Estimates, from a fitted model

Columns: ML-estimated Debye temperature Θ_D [K]; ML-estimated formation enthalpy [eV atom⁻¹]; ML-estimated polycrystalline bulk modulus [gigapascals]
CeGa₄IrSi₂ | 311 -0.59 108
As₂MgNi₂Tl | 239 -0.33 75
Tb2Ni0.9Ge0.1Si2.84 | 415 -0.9 101
AgBi | 120 0.03 49.6
AgTe₂ | 167 -0.05 47.1
La₃Os | 144 -0.22 42.5
Ba₆I₉O₃Rh | 132 -2.1 23.6
Al₀.₁Si₀.₉Mo₃ | 543 -0.31 254
Cd₄MnSe₂Te₄ | 161 -0.52 40.7
Co0.86Fe1.14MoGa | 388 -0.16 202
Sr₂CuTe₀.₃₃W₀.₆₇O₆ | 380 -2.4 134
Cu₂₀V₇ | 359 0.09 142
Nb₀.₉₇Hf₀.₀₃ | 267 -0.03 171
In2PdCo [P63/mmc] | 256 -0.30 122
CCr₆Ni₆ | 481 -0.08 223
Al₄Pt₁₃Tb₆ [Im3̄m] | 259 -1.2 153
BiCu₂ | 220 0.07 87
Ca₀.₉₉Sr₀.₀₁CO₃ | 497 -2.5 70
CErRe₂Si | 318 -0.50 201
LaNi₄Sn₁₂ | 262 -0.32 86
YbRu2As2 | 262 -0.75 108
manganese disilicide | 729 -0.28 152
S₁₀ScTe₃ | 200 -0.34 18.1
Pd₃S [P6₃/mmc] | 231 -0.22 134
AsCuS₄Zn₂ [F4̄3m] | 320 -0.59 66
BaNi₄P₂ | 331 -0.72 112
Al₂₀CeY₂ | 434 -0.27 83
CuHoP₂ [P4/nmm] | 319 -1.0 109
Sm₀.₄Eu₀.₆CoGa₄ | 300 -0.50 85
LaAg₀.₅Au₀.₅Sb₂ [P4/nmm] | 237 -0.8 73
BeKP | 440 -0.58 40.2
GdGeNi₂Ru₂ | 306 -0.42 154